Task: estimate the ML-r2SCAN meta-GGA result for CoRh2Se2 (Ibam).
Answer: interband contribution to ε2 at 0.75 eV 41.2

Q: What does ML-r2SCAN meta-GGA give for hexagonal PrCuSn (#189)?
A: The interband contribution to ε2 at 0.75 eV is 23.6.

Q: What does ML-r2SCAN meta-GGA give for rhombohedral ScMg2Zn9 (#166)?
A: The interband contribution to ε2 at 0.75 eV is 58.

Task: estimate the ML-r2SCAN meta-GGA result for orthorhombic ZnIn3FeCuSbRh3 (#47).
Answer: interband contribution to ε2 at 0.75 eV 43.8